Predictions of a model fitted to DFT for materials that may not exist (not simulated directly):

We ran ML-DFT-r2SCAN on Ca2Mg6NiAg6 (space group Immm) and found that its formation enthalpy is -0.15 eV atom⁻¹.

We ran ML-r²SCAN+rVV10 with HSE06 band edges on Au(111) on CaO(001) (rock salt structure) and found that its n-type Schottky barrier is 3.63 eV.